{"formula": "aluminum orthotantalate", "sg": "No. 109", "case": "(114) face, from the bulk band edges", "xc": "ML-r2SCAN", "ionization potential [eV]": 7.72}
{"formula": "Sb4BeS7", "sg": "No. 12", "case": "(31-1) face, from the bulk band edges", "xc": "ML-HSE06", "ionization potential [eV]": 5.61}
{"formula": "potassium tetrafluoropalladate(II)", "sg": "No. 14", "case": "(11-1) face, from the bulk band edges", "xc": "ML-r2SCAN", "ionization potential [eV]": 5.32}
{"formula": "trisilicon tetranitride", "sg": "No. 227", "case": "(111) face, from the bulk band edges", "xc": "ML-HSE06", "ionization potential [eV]": 6.58}
{"formula": "NaSi4As5", "sg": "No. 11", "case": "(10-1) face, from the bulk band edges", "xc": "ML-HSE06", "ionization potential [eV]": 4.68}
{"formula": "SeGa2As2", "sg": "R-3m", "case": "(01-12) surface, from the bulk band edges", "xc": "ML-HSE06", "ionization potential [eV]": 5.07}
{"formula": "bismuth diselenide", "sg": "No. 4", "case": "(001) face, from the bulk band edges", "xc": "ML-HSE06", "ionization potential [eV]": 5.19}
{"formula": "AlZn2AgS4", "sg": "No. 121", "case": "(001) face, from the bulk band edges", "xc": "ML-HSE06", "ionization potential [eV]": 6.39}
{"formula": "manganese(II) selenate", "sg": "No. 63", "case": "(011) face, from the bulk band edges", "xc": "ML-HSE06", "ionization potential [eV]": 8.31}
{"formula": "Y2PoSe2", "sg": "Immm", "case": "(001) surface, from the bulk band edges", "xc": "ML-HSE06", "ionization potential [eV]": 6.11}
{"formula": "ZrNBr", "sg": "R-3m", "case": "(0001) surface, from the bulk band edges", "xc": "ML-r²SCAN+rVV10", "ionization potential [eV]": 6.32}
{"formula": "BaAu2SiS4", "sg": "C2221", "case": "(010) surface, from the bulk band edges", "xc": "ML-r2SCAN", "ionization potential [eV]": 4.13}
{"formula": "dilithium selenide", "sg": "No. 225", "case": "(211) face, from the bulk band edges", "xc": "ML-r²SCAN+rVV10", "ionization potential [eV]": 5.15}
{"formula": "As2Sr3", "sg": "No. 12", "case": "(100) face, from the bulk band edges", "xc": "ML-r²SCAN+rVV10", "ionization potential [eV]": 3.16}
{"formula": "Cr2SrF6", "sg": "No. 12", "case": "(11-1) face, from the bulk band edges", "xc": "ML-HSE06", "ionization potential [eV]": 5.65}
{"formula": "CoHPO3·H2O", "sg": "Pca21", "case": "(210) surface, from the bulk band edges", "xc": "ML-r²SCAN+U", "ionization potential [eV]": 6.73}
{"formula": "Mg8Cd7S15", "sg": "Ima2", "case": "(110) surface, from the bulk band edges", "xc": "ML-r2SCAN", "ionization potential [eV]": 6.43}
{"formula": "Ba4CdO5", "sg": "No. 119", "case": "(100) face, from the bulk band edges", "xc": "ML-HSE06", "ionization potential [eV]": 3.90}
{"formula": "CrRb3H5", "sg": "No. 140", "case": "(103) face, from the bulk band edges", "xc": "ML-r2SCAN", "ionization potential [eV]": 2.58}
{"formula": "Ga(IO3)3", "sg": "P63", "case": "(10-10) surface, from the bulk band edges", "xc": "ML-r2SCAN", "ionization potential [eV]": 8.64}
{"formula": "Sn2P2O6", "sg": "No. 148", "case": "(10-11) face, from the bulk band edges", "xc": "ML-r²SCAN+rVV10", "ionization potential [eV]": 5.94}
{"formula": "Be2Na4TeSe5", "sg": "No. 1", "case": "(01-1) face, from the bulk band edges", "xc": "ML-r²SCAN+rVV10", "ionization potential [eV]": 4.74}
{"formula": "ZnCu2GeTe3S", "sg": "No. 8", "case": "(010) face, from the bulk band edges", "xc": "ML-HSE06", "ionization potential [eV]": 5.44}
{"formula": "C20H32CdN4O6S2", "sg": "No. 2", "case": "(110) face, from the bulk band edges", "xc": "ML-HSE06", "ionization potential [eV]": 6.40}